# Properties predicted by machine learning for real and hypothetical materials

| Crystal | Space group | System | Theory | E_vac − E_VBM [eV] |
|---|---|---|---|---|
| tetragonal Sr2MgMoO6(100) surface | #87 | from the bulk band edges | ML-r²SCAN | 6.48 |
| tetragonal Ba2NiWO6(121) surface | #87 | from the bulk band edges | ML-r2SCAN+U | 6.31 |